Estimates, from a fitted model

For each compound: ML-estimated bulk modulus [gigapascals]; ML-estimated enthalpy of formation from the elements [eV/atom]; ML-estimated melting point [K]
KFeP, 34.5, -0.52, 1203
CoMn$_{2}$, 131, -0.12, 1529
TeBi$_{2}$Br, 37.1, -0.37, 737
NaP$_{3}$PbO$_{9}$, 51, -2.28, 1039
AlAs$_{0.5}$P$_{0.5}$, 83, -0.71, 2114
SrY$_{2}$Al$_{2}$O$_{7}$, 176, -3.65, 2076
Fe$_{3}$Ir$_{4}$F$_{18}$, 44.3, -1.81, 973
Rb$_{2}$TiF$_{6}$, 24.2, -3.44, 849
K0.8Rb1.2MgC2O6, 48.4, -2.15, 1014
ErCo4Si8, 166, -0.50, 1624
VCdGeP$_{2}$O$_{9}$, 93, -2.28, 1352
Ba$_{0.92}$Ni$_{4}$Sb$_{8.39}$Sn$_{3.61}$, 78, -0.32, 1091
Fe$_{2.925}$Ca$_{0.081}$Cu$_{0.069}$Al$_{1.615}$Ga$_{0.285}$Si$_{3}$O$_{12}$, 179, -2.70, 1677
AgTbTe$_{2}$, 45.5, -1.04, 1363
Sc$_{1.97}$In$_{0.03}$O$_{3}$, 188, -3.94, 2687
Ta$_{0.63}$BW$_{0.37}$, 327, -0.70, 3205
CaTi$_{0.55}$Si$_{1.45}$O$_{5}$, 123, -3.28, 1653
Zn0.9Mn0.1Se, 64, -0.85, 1543
RbTcS$_{4}$, 15.5, -0.74, 864
Tm0.02Lu1.98O3, 156, -3.90, 2706
Te$_{0.94}$Se$_{0.06}$, 20.3, -0.02, 661
HSSm, 90, -1.70, 1821
EuIn$_{4}$Ir$_{2}$, 103, -0.48, 1387
Rh$_{0.03}$Ti$_{0.97}$B$_{1.97}$, 251, -1.09, 3424